The following values are all machine-learning estimates of the named functional's results, rather than calculations or measurements. Some random noise has been added.

For the Mg (0001)/MgO (001) (rock salt type) boundary decorated with aluminum at an areal density of 10.3 nm^-2 (remark: not checked against measurements), we find the ML-estimated r2SCAN meta-GGA work of separation (relaxed, with the impurity staying on whichever surface gives the lower energy) to be 0.4 J/m2.
ML-estimated r2SCAN meta-GGA segregation energy (negative when the best interface site is more stable than a site inside the semiconductor) for the amorphous B0.9Hf0.1O1.55/Si (100) interface with one tellurium atom in place of a host Si atom (remark: an idealized interface; a learned potential made the glass): -0.7 eV.
Going by ML-estimated HSE06 hybrid DFT, the binding energy (positive if they attract) (between neutral defects) for a Hf interstitial defect complexed with a vanadium interstitial defect in baddeleyite (ZrO$_2$) should be -0.2 eV.
As for the F_i defect at the buried interface of amorphous Al0.5Ca0.5O0.91N0.23-covered Si3Ge (001) (remark: an idealized interface; a learned potential made the glass), the segregation energy (final minus initial energy as the dopant leaves the semiconductor interior for the best interface site) with ML-estimated r2SCAN meta-GGA comes out at -2.77 eV.
The short answer is that the ML-estimated HSE06 hybrid DFT E_b (> 0 is attractive) for neutral defects for interstitial B next to interstitial S in tetragonal SrTiO3 (I4/mcm) is about 3.9 eV.
The ML-estimated HSE06 hybrid DFT data give the interstitial binding energy (relative to the existing neutral cluster and a distant neutral interstitial, positive if bound) for molybdenum at an interstitial site trapped by the Bi4V complex in diamond cubic silicon as 0.6 eV.
Based on ML-estimated r2SCAN meta-GGA, the interface segregation energy for an extra titanium atom between lattice sites at the interface that Si (111) forms with TaRu (remark: an idealized interface) is estimated at about -2.19 eV.
We report the ML-estimated r2SCAN+rVV10 relaxed adhesion energy (work per area to split the interface, minimized over which surface keeps the impurity) for the Re (0001)/TaN-terminated TaN (11-21) (ε-TaN structure) stack with boron at a coverage of 3/4 ML between the layers (remark: this method has passed no lab check, and failed one on pairs that react) as 4.14 J/m2.
What does ML-estimated HSE06 hybrid DFT give for the binding energy for neutral pair from neutral constituents (positive = bound) of Bi on Zr's site next to Ge on Hf's site in HfZrO4 (Pc, an ordered alloy)? 0.5 eV.
Here the relaxed interfacial work of separation for the interface between Cr (110) and Si3N4 (10-10) (β-silicon nitride structure) containing 7.3e14 boron atoms per square centimetre (remark: not checked against measurements) is given by ML-estimated r2SCAN meta-GGA as 2.9 J/m2.
The segregation energy for one antimony atom in place of a host Si atom sitting between the Ta5Si3 film and the SiGe (100) surface (remark: an idealized interface), according to ML-estimated r2SCAN meta-GGA, is about -0.8 eV.
